According to ML-r²SCAN, La4CoHg (P21) has a ρ_calc of 7.53 g cm⁻³.
According to ML-r²SCAN, Ca2ZnCu2 (Immm) has a lowest plasmon energy ħω_pl of 10.2 eV.
According to ML-r²SCAN, GaRh4Se8 (F-43m) has an absorptive part of the interband relative permittivity at 0.75 eV of 7.3.
At the ML-r²SCAN+rVV10 level, AuMo4Se8 (F-43m) shows an elastic modulus of 76 GPa.
At the ML-r²SCAN level, LiCa2NiPo2 (Pmmm) shows a total density of states (TDOS) at EF of 0.241 per eV per atom.
According to ML-r²SCAN, Mg3CoAl3Ge2 (P-62m) has a 12 component of the elastic stiffness tensor in Voigt notation of 51 GPa.
According to ML-r²SCAN, La2Co5GeB2 (P4/mbm) has a min. plasma freq. of 2.03 eV.
At the ML-HSE06+SOC level, the GaAs0.6875Sb0.3125/Al0.9375Ga0.0625As heterojunction, coherently strained to (001)-oriented InP shows a predicted Eg(GaAs0.6875Sb0.3125) of 0.62 eV.